Pt3AuZn2 (space group P4/mmm) by ML-r2SCAN meta-GGA -> G 55 GPa
ThPd2Pt2 (space group C2) by ML-r2SCAN meta-GGA -> intrinsic resistivity at 300 K 22.5 μΩ cm
ScZn/AlGaSb2(110) metal-semiconductor junction by ML-r2SCAN meta-GGA -> γ_int -0.08 J m-2
Ba3CaRhO6 (space group R-3c), (11-26) surface, from the bulk band edges by ML-HSE06 hybrid DFT -> valence band maximum below the vacuum level 3.73 eV
amorphous Ge9As6S64Se21 by ML-HSE06 hybrid DFT (remark: a learned potential made the glass) -> estimated Eg excluding tail states 2.85 eV
CsLiTiSe3(-1 1 1) surface (space group P1) by ML-r2SCAN meta-GGA -> surface energy 0.23 J m-2
Cr3Ni7 (space group C2/m) by ML-r2SCAN meta-GGA -> plasma energy ħω_p (r2SCAN) 2.37 eV
ScNbGe (space group Pnma) by ML-r2SCAN meta-GGA -> E_form -0.66 eV atom⁻¹
Ta5TiNb5InPt4 (space group R3m) by ML-r2SCAN meta-GGA -> G 92 GPa
a-Se86Zn8Te6 by ML-r²SCAN+rVV10 (remark: a learned potential made the glass) -> Young's modulus of elasticity 14.4 GPa
Lu6In6Fe2Ni3Ru (space group R-3m), (12-32) surface by ML-r2SCAN meta-GGA -> surface energy 1.39 J m-2
LaMg3Bi3 (space group R-3), substitutional Fe on the Mg site (Fe_Mg) by ML-r²SCAN+rVV10 with HSE06 band edges (remark: further charges may be stable) -> (0/-1) CTL above the VBM 0.69 eV
V2GeSe4 (space group Pnma) by ML-r2SCAN meta-GGA -> G 35.0 GPa
LiZn2InTe4 (space group I-4), temperature: 300 by ML-r2SCAN meta-GGA -> r2SCAN-BTE orientationally averaged lattice thermal conductivity at 300 K in the isotopically pure limit 7.3 W/m-K
Ca3NbO6 (space group P21/c), neutral missing Nb atom (v_Nb), Nb-rich by ML-r2SCAN meta-GGA -> energy of formation 13.51 eV
a-W36Te33Sn31 by ML-r2SCAN meta-GGA (remark: a learned potential made the glass) -> total dielectric constant (electronic + ionic) 24.2
ScCoGe2(10-12) surface (space group P-3m1) by ML-RPBE -> Ead of C using RPBE 2.51 eV
Cu2Sb/Si(001) metal-semiconductor junction by ML-r²SCAN with HSE06 band edges (remark: this method failed a lab check) -> barrier height ΦBn 0.47 eV
Ca3Rh2Ge4 (space group C2/m) by ML-r2SCAN meta-GGA -> E_form -0.74 eV atom⁻¹
Ni (space group Fm-3m), dilute Mo solute by ML-r2SCAN meta-GGA -> solution energy referenced to the solute's elemental chemical potential 0.09 eV
LaAu4Sn12 (space group Im-3) by ML-r2SCAN meta-GGA -> estimated Eg 0.00 eV
B1 MgO(100) contacted by orthorhombic LaRh(001) by ML-r²SCAN+rVV10 with HSE06 band edges (remark: this method failed a lab check) -> barrier height ΦBn 2.63 eV
P2/c LuTaO4(010) on R-3m KYS2(10-14) by ML-r²SCAN+rVV10 with HSE06 band edges -> valence band discontinuity ΔEv (positive if higher in LuTaO4) -2.85 eV
Li3YBi2Se6 (space group C2/m), Y vacancy by ML-HSE06 hybrid DFT (remark: further charges may be stable) -> (0/-1) CTL above the VBM 0.19 eV
K2FeS3(1 0 1) surface (space group Pnnm), from the bulk band edges by ML-r2SCAN meta-GGA -> valence band maximum below the vacuum level 4.30 eV
C15H11BrO2S(1 1 0) surface (space group P-1), from the bulk band edges by ML-HSE06 hybrid DFT -> valence band maximum below the vacuum level 5.98 eV
HoMn5P2(1 0 3) surface (space group Immm) by ML-r2SCAN meta-GGA -> O adsorption energy (r2SCAN) -1.77 eV
film of K(110) on fluorite-structured CeO2(110) by ML-r²SCAN+rVV10 with HSE06 band edges -> barrier height ΦBn 0.71 eV
LaAl0.5Lu0.5O3/K0.5Na0.5Ta0.75Nb0.25O3 heterojunction grown on PbSnO3(001) by an ML model of a dielectric-dependent hybrid+SOC (remark: this method failed a lab check) -> valence band discontinuity ΔEv (positive if higher in LaAl0.5Lu0.5O3) 0.02 eV
a-As84Se16 by ML-HSE06 hybrid DFT (remark: a learned potential made the glass) -> estimated Eg excluding tail states 1.76 eV
ZrWMoO8 (space group R3), W migration by the vacancy mechanism, charge: 3, path: the easiest by ML-r²SCAN on a learned potential's paths -> Em 2.43 eV
CsLi6NpO6 (space group R-3m) by ML-HSE06 hybrid DFT -> estimated Eg 3.10 eV